Wherever a method is named below, the value is a machine-learned estimate of what it would give, not a calculation or measurement. Some random noise has been added.

As for a complex of interstitial Nb and interstitial Nb (Nb_i–Nb_i) in diamond-cubic Ge, the association energy (neutral defects, energy cost of separating the pair) with ML-HSE06 comes out at about 1.5 eV.
With ML-r²SCAN, the interface segregation energy for the selenium-on-Ge substitution at the buried interface of Li (bcc)-covered Ge(110) (remark: an idealized interface) is -2.7 eV.
Question: For a vacancy of Ti next to P on Ti's site in anatase TiO2 (I41/amd), what is the E_b (neutral pair from neutral constituents, positive if bound) in ML-HSE06? Answer: 3.4 eV.
The table lists the ML-HSE06 complex binding energy for neutral pair from neutral constituents (> 0 is attractive) for a defect pair of a C atom occupying an O lattice site and an Y atom occupying a Ce lattice site in ceria (ceric oxide) (#225) as -0.21 eV.
In ML-HSE06, the binding energy (neutral defects, positive means attraction) associated with the complex formed by Ta in an interstitial position and Hf in an interstitial position (Ta_i–Hf_i) in zinc blende GeSi (ordered alloy) is 1.63 eV.
Q: What is the ML-HSE06 association energy for neutral pair from neutral constituents (> 0 is attractive) for the P_Ge–Pd_i complex in quartz-type GeO2? A: about 1.2 eV.
Density functional theory with ML-r²SCAN puts the solute segregation energy (energy with the dopant at its preferred interface site less that with it in the semiconductor) for an extra carbon atom between lattice sites at the interface of SiGe(001) with an overlayer of ScCo (remark: an idealized interface) at -2.3 eV.
For a system consisting of the tantalum interstitial attached to a monovacancy with three P substituted in its first shell in α-Ge (remark: all defects neutral), the ML-HSE06 interstitial-to-cluster binding energy is 3.22 eV.
For a H–Ru defect pair (H_Ge–Ru_i) in diamond-cubic germanium (Fd-3m, #227), the pairing energy (> 0 is attractive) for neutral pair from neutral constituents expected from ML-HSE06 is about 2.35 eV.
With the ML-HSE06 functional, the pairing energy (positive means attraction) for neutral pair from neutral constituents for S on Si's site next to Ti on Si's site in diamond cubic Si (Fd-3m) works out to about 1.93 eV.
Question: For Ag at the Ge position adjacent to Mn at the Si position (Ag(Ge)–Mn(Si)) in zinc-blende Si₀.₅Ge₀.₅ (F-43m, modeled as an ordered alloy), what is the association energy for neutral pair from neutral constituents (> 0 is attractive) in ML-HSE06? Answer: 0.4 eV.
Next is one fluorine atom in an interstitial position sitting between the Sc3In film and the Si(110) surface (remark: an idealized interface), where ML-r²SCAN puts the interface segregation energy (lowest-energy interface site minus semiconductor bulk site) at -2.45 eV.
